ML-r2SCAN predicts that titanium silicon carbide MAX phase (10-10) has a work function φ of 4.0 eV.

ML-r2SCAN gives Ag3Ga6In2Y3 [Immm, orthorhombic] a bulk modulus of 81 GPa.

ML-r²SCAN+rVV10 gives Nd4AsTe2Se [P2/m, monoclinic] a shear modulus of elasticity of 38 GPa.

ML-r²SCAN+rVV10 gives Ba/Ge-doped HfO2 glass (5 cation % Ba and 3 cation % Ge) (remark: a learned potential made the glass) an energy of formation from the elements of -3.7 eV/atom.

ML-r²SCAN with HSE06's shift gives amorphous Hf55Ba26Zr19 oxide (remark: a learned potential made the glass; this method failed a lab check) a predicted Tauc band gap of 5.4 eV.

ML-r²SCAN+rVV10 gives C16H19IO3S [P-1, triclinic] a predicted E_gap of 3.6 eV.

ML-HSE06 predicts that Bi2Si3O3N4 [P-421m, tetragonal] has a predicted E_gap of 2.4 eV.

ML-r2SCAN predicts that Ti3CeBa2H3O6 [P63/mmc, hexagonal] has a shear modulus of elasticity of 69 GPa.

ML-r²SCAN+rVV10 gives TaTi2O (10-10) [P63/mmc, hexagonal] a work function φ of 4.0 eV.

ML-r2SCAN predicts that Zn2CuF5 [Amm2, orthorhombic] has a shear modulus of elasticity of 23 GPa.

ML-r2SCAN predicts that a neutral O vacancy in HfBi2La2CaO4 [P6/mmm, hexagonal] (O-rich) has an energy of formation of 6.2 eV.

ML-HSE06 gives GaSr2SbS5 [Pnma, orthorhombic] an ε_inf of 5.7.